formula & space group & case & method & tunnelling percent of conductivity \\
\hline
MgBaSi$_{11}$Ge$_6$ & R3c & absolute temperature 300 K & ML-r2SCAN & 3.3 \\
PdLi$_2$I$_4$ & P4/ncc & absolute temperature 300 K & ML-r2SCAN & 15.6 \\